compound  functional  remark  Vth change [V]
amorphous SiO2/HfO2 with an oxide layer of 75% Ca and 25% Pb  ML-r²SCAN  a learned potential made the glass; this method failed a lab check; the HfO2 is largely crystalline  -0.905
amorphous SiO2/HfO2 with an oxide layer of 75% Ga and 25% Ti  ML-r²SCAN  a learned potential made the glass; this method failed a lab check; the HfO2 is largely crystalline  0.108
a-SiO2/(Ce,W)Ox/a-HfO2 (Ce:W = 50:50 in the interlayer)  ML-r²SCAN  a learned potential made the glass; this method failed a lab check; the HfO2 is largely crystalline  -0.474
amorphous SiO2/HfO2 with a mixed-oxide dipole layer (50% Al, 50% Ho, 10.9×10¹⁴ cations/cm²)  ML-r²SCAN  a learned potential made the glass; this method failed a lab check; the HfO2 is largely crystalline  -0.152
amorphous SiO2/HfO2 with a mixed-oxide dipole layer (50% Li, 50% La, 10.9×10¹⁴ cations/cm²)  ML-r²SCAN  a learned potential made the glass; this method failed a lab check; the HfO2 is largely crystalline  -0.775
amorphous SiO2/HfO2 with an oxide layer of 75% Sn and 25% B  ML-r²SCAN  a learned potential made the glass; this method failed a lab check; the HfO2 is largely crystalline  -0.041
a-SiO2/(B,Pr)Ox/a-HfO2 (B:Pr = 50:50 in the interlayer)  ML-r²SCAN  a learned potential made the glass; this method failed a lab check; the HfO2 is largely crystalline  -0.423
amorphous SiO2/HfO2 with an oxide layer of 50% Rb and 50% Sc, at 3.6×10¹⁴ cations/cm²  ML-r²SCAN  a learned potential made the glass; this method failed a lab check; the HfO2 is largely crystalline  -1.138
amorphous SiO2/HfO2 with a mixed-oxide dipole layer (50% Li, 50% Pa, 3.6×10¹⁴ cations/cm²)  ML-r²SCAN  a learned potential made the glass; this method failed a lab check; the HfO2 is largely crystalline  -0.590
a-SiO2/(Cs,Nb)Ox/a-HfO2 (Cs:Nb = 75:25 in the interlayer)  ML-r²SCAN  a learned potential made the glass; this method failed a lab check; the HfO2 is largely crystalline  -1.732
a-SiO2/(Sc,Ta)Ox/a-HfO2 (Sc:Ta = 50:50 in the interlayer)  ML-r²SCAN  a learned potential made the glass; this method failed a lab check; the HfO2 is largely crystalline  -0.094
a-SiO2/(Pr,W)Ox/a-HfO2 (Pr:W = 50:50 in the interlayer)  ML-r²SCAN  a learned potential made the glass; this method failed a lab check; the HfO2 is largely crystalline  -0.383